Predictions of a model fitted to DFT for known or invented materials (not calculations).

We ran ML-r2SCAN+rVV10 on a (100)-oriented Rh2Fe surface (Cmmm, no. 65) and found that its electron work function is 4.63 eV.
When amorphous hafnium calcium aluminum oxynitride (Ca/(Hf+Ca+Al) = 0.31, Al/(Hf+Ca+Al) = 0.27, N/(N+O) = 0.23) is calculated with ML-r2SCAN+rVV10 (remark: a learned potential made the glass), the elastic modulus (E) is 119 GPa.
We ran ML-r2SCAN+rVV10 on a Pt (111) contact to SnS2 monolayer and found that its work of separation without relaxation is 1.68 J/m².
When Cu5O12P2 (P-1, no. 2) is calculated with ML-DFT-HSE06, the predicted bandgap is 1.35 eV.
When In2TeS (R3m, no. 160) is calculated with ML-DFT-HSE06, the predicted bandgap is 0.92 eV.
When a (100)-oriented LaAcSe3 surface (Pnma, no. 62) is calculated with ML-r2SCAN+rVV10, the surface energy is 0.70 J/m².
When interstitial zinc (Zn_i) diffusion in zinc-blende ZnTe (ion charge: 2, path: the easiest) is calculated with ML-r2SCAN+rVV10 on a learned potential's paths, the migration barrier is 0.36 eV.
When ZnAl5MgAs5S2 (P-1, no. 2) is calculated with ML-DFT-r2SCAN, the modulus of rigidity is 35.6 GPa.